Approximate values: calculated results with some random noise added.

Applied to Ag(111) on a PbF2(110) (fluorite type) substrate, approximate r2SCAN+rVV10 with HSE06 band edges gives the electron barrier as about 2.68 eV.
In the case of the complex formed by F at the O position and C at the O position in c-In2O3 (remark: C_O–F_O(+7) may not be converged; C_O(+6) may not be converged), the binding energy (positive if they attract) (Fermi level at the host's own trapped hole's level) from approximate HSE06 is -1.72 eV.
We consider B for Ge in the film (site 3, with 4 Ti and 3 Si as neighbours) at a contact of amorphous Ti0.50(Si,Ge)0.50 on Si0.5Ge0.5, wide sample 3, for which the approximate r2SCAN (VASP, unrelaxed) shift of the electron barrier is 0.16 eV.
The approximate r2SCAN with HSE06 band edges number for the hole barrier of a-HfO2 with a crystalline Zr3Ti overlayer, with 2 O/nm² at the interface (remark: a learned potential made the glass; doubtful) is about 4.04 eV.
Using approximate r2SCAN+rVV10 with HSE06 band edges, we find that the hole barrier from the lower sheet into the upper for the 2D heterostructure WSTe/HfSeS (remark: unreliable, as it has next to no gap; this method failed a lab check: barrier for holes) is about -2.0 eV.
Entry for the complex formed by P at the Si position and N at the C position in 4H-SiC: approximate HSE06 metastable transition level below conduction band (+1/0) = 1.40 eV.
Approximate PBE0 binding energy (positive if they attract) (v_O(0) + H_i(-1) → v_O–H_i(-1)) for the complex formed by H in an interstitial position and a vacancy on the O sublattice in sapphire (Al2O3): 0.3 eV.
